These calculated values have been blurred a little, so none is exact

When a Li atom occupying a Zn site beside Li at a Zn site in crystalline InGaZnO4, with Ga and Zn ordered in rows is calculated with approximate HSE06 (remark: the host may rearrange around Li_Zn–Li_Zn(0)), the 0/-1 level below the conduction band minimum is 2.59 eV. We ran approximate HSE06 on the first-neighbour pair formed by the Li-on-Zn substitution and Li at a site normally held by Zn in wurtzite ZnO in P63mc and found that its 0/-1 level below the conduction band minimum is 2.18 eV. We ran approximate HSE06 on a missing Hf atom in HfSiO4 in I41/amd (remark: v_Hf(-4) may not be converged) and found that its -2/-4 thermodynamic level below the CBM is 5.18 eV. We ran approximate HSE06 on the C_As-V_As complex in zinc-blende GaAs and found that its ε(0/-2) measured down from the conduction band edge is -0.01 eV.